According to ML-r²SCAN, the (1-12) surface of triclinic NH4SmHP3O10 in P-1, triclinic (remark: 4f levels left out) has an ionization potential of 7.36 eV.
At the ML-r²SCAN level, Nb6WBi in P4/nmm shows a bulk modulus of 111 GPa.
According to ML-r²SCAN+rVV10, Fd-3m Si(111) on I-42d CuGaSe2(101) (remark: this method failed a lab check) has a work of separation of 1.58 J/m².
According to ML-r²SCAN+rVV10, the (100) surface of orthorhombic bismuth trichloride (BiCl3) in P2_12_12_1, orthorhombic has an ionization potential of 7.87 eV.
According to ML-HSE06, the (10-1) surface of monoclinic Mg5NiO6 in C2/m, monoclinic (from the bulk band edges) has an ionization potential of 5.78 eV.
According to ML-HSE06, Fe on Ga's site in MgGa2GeN4 in I-42m (remark: further charges may be stable) has a transition level above valence band (+1/0) of 0.13 eV.
According to ML-r²SCAN, Mn3Co on amorphous HfO2 (remark: a learned potential made the glass; this method failed a lab check) has an effective work function of 4.12 eV.
At the ML-r²SCAN with hybrid band edges level, the Cd0.9Ge0.1O1.1/4H-SiC interface (remark: a learned potential made the glass; this method failed a lab check) shows an electron barrier of -1.85 eV.
At the ML-r²SCAN level, a neutral C vacancy defect in rhombohedral GdTaC2 in R-3m, rhombohedral (C-rich) shows a defect formation energy of 0.45 eV.
According to an ML model of the study of a defect (r²SCAN+rVV10, against HSE06's band edges), substitutional Mg on the Ga site in rhombohedral Ga7Te10 in R32, rhombohedral (remark: further charges may be stable) has a defect's formation energy in mid-gap, under the growth that favours it of 0.38 eV.
According to ML-r²SCAN with HSE06's shift, Si–Zr–Ti–O glass (20.7 at.% Si, 7.3 at.% Zr, 5.3 at.% Ti and 66.7 at.% O) (remark: a learned potential made the glass; this method failed a lab check) has an estimated Tauc gap of 4.75 eV.
According to ML-r²SCAN, hexagonal TaRh6Ir5 in P6/mmm, hexagonal has an estimated band gap of 0.00 eV.